Surrogate-model predictions

formula	space group	system	theory	remark	result
monoclinic hafnium dioxide	-	pair made of a nitrogen-on-oxygen substitution and a scandium-on-hafnium substitution	estimated HSE06	shallow levels aren't counted	(5+/4+) defect level above the top of the valence band 0.36 eV
w-aluminium nitride	-	pair made of an arsenic-on-aluminum substitution and an antimony-on-aluminum substitution	surrogate HSE06	shallow levels aren't counted	(0/2−) defect level above the top of the valence band 4.87 eV
zircon-type hafnium orthosilicate	-	pair made of a gallium-on-silicon substitution and a copper interstitial	ML-predicted HSE06	shallow levels aren't counted	(2+/+) defect level above the top of the valence band 0.78 eV
beta-Ga2O3	C2/m	Mo on Ga's site next to Mo on Ga's site	ML-HSE06	shallow levels aren't counted	(+/0) defect level above the top of the valence band 3.07 eV